Calculated results with some random noise added

Be on B's site next to O on N's site in BN in F-43m was studied in approximate HSE06, where its complex binding energy (> 0 is attractive) for (Be$_\text{B}$-O$_\text{N}$)$^{0}$ from Be$_\text{B}^{-1}$ + O$_\text{N}^{+1}$ equals 1.44 eV.

Within approximate HSE06, the titanium-carbon pair (Ti$_\text{Zr}$–C$_\text{O}$) in monoclinic ZrO$_{2}$ in P2$_{1}$/c, monoclinic is found to have a complex binding energy (> 0 is attractive) for (C$_\text{O}$-Ti$_\text{Zr}$)$^{+2}$ from C$_\text{O}^{+2}$ + Ti$_\text{Zr}^{0}$ of 1.47 eV.